Machine-learning estimates, not calculations

{"compound": "polar orthorhombic HfO2", "system": "Ti at a Hf site next to substitutional W on the Hf sublattice", "method": "ML-HSE06", "binding energy of the pair in charge state -4 [eV]": -0.12}
{"compound": "SiC", "space_group": "F-43m", "system": "nitrogen migration by the vacancy mechanism, 3C, on Si's site, paired with a vacancy of Si, charge -1", "method": "ML-estimated HSE06", "migration barrier [eV]": 6.26}
{"compound": "wurtzite GaN", "space_group": "P63mc", "system": "1NN complex of one Li atom in an interstitial position with the O-on-N substitution", "method": "estimated HSE06", "binding energy associated with O_N(+1) + Li_i(+1) → O_N–Li_i(+2) [eV]": -0.55}
{"compound": "monoclinic ZrO2", "system": "complex of substitutional scandium on the zirconium sublattice and a chromium atom at an interstitial site", "method": "ML-HSE06", "association energy for Sc_Zr(-1) + Cr_i(+2) → Sc_Zr–Cr_i(+1) [eV]": 0.78}
{"compound": "α-quartz SiO2", "space_group": "P3221", "system": "Ga_Si substitutional defect in the first coordination shell of one Be atom in place of a host Si atom", "method": "estimated HSE06", "remark": "shallow levels aren't counted", "transition level above valence band (-2/-3) [eV]": 4.79}
{"compound": "wurtzite AlN", "space_group": "P63mc", "system": "Na on Al's site next to a vacancy of Al", "method": "surrogate HSE06", "E_B (neutral) [eV]": 2.02}
{"compound": "c-In2O3", "system": "Zn-on-In substitution with substitutional B on the In site as its nearest neighbour", "method": "ML-predicted HSE06", "energy gain upon B_In(0) + Zn_In(-1) → B_In–Zn_In(-1) [eV]": 0.12}